Surrogate-model predictions

- ZrRh3(110)/CdP2(100): ML-r2SCAN+rVV10 (remark: this method failed a lab check: work of separation) ideal work of separation (W_sep) 2.9 J/m²
- P6/mmm HfB2(10-11) on Pm-3m TmAu(111): ML-r2SCAN+rVV10 ideal work of separation (W_sep) 2.84 J/m²
- Tc(10-11)/ZrSiO4(110): ML-r2SCAN+rVV10 (remark: this method failed a lab check: work of separation) ideal work of separation (W_sep) 1.64 J/m²
- P-3m1 HfSe2(0001) on F-43m BP(100): ML-r2SCAN+rVV10 ideal work of separation (W_sep) 0.2 J/m²
- Cs2PbCl6(110)/SrF2(110): ML-r2SCAN+rVV10 ideal work of separation (W_sep) 0.18 J/m²
- PdHg(110)/LiPd(10-10): ML-r2SCAN+rVV10 ideal work of separation (W_sep) 2.41 J/m²
- HfTe5(010)/PrH2(111): ML-r2SCAN+rVV10 ideal work of separation (W_sep) 1.03 J/m²
- Mo(110) in contact with M′-fergusonite-type YTaO4(010): ML-r2SCAN+rVV10 (remark: this method failed a lab check: a work of adhesion's change between two substrates) separation work 1.44 J/m²